Surrogate-model predictions for materials that may not exist (not first-principles results)

When Ga2La4Mg3 (C2/m) is calculated with ML-r2SCAN, the hyperbolic spectral bandwidth Δ(ħω) is 0.000 eV.

We ran ML-r2SCAN+rVV10 on Ba2ZnCr (R3m) and found that its hyperbolic spectral bandwidth Δ(ħω) is 0.000 eV.

When Rh9Sc2Zn (P4/mmm) is calculated with ML-r2SCAN, the hyperbolic spectral bandwidth Δ(ħω) is 0.000 eV.

We ran ML-r2SCAN on Y2RuAl2 (Immm) and found that its hyperbolic spectral bandwidth Δ(ħω) is 0.000 eV.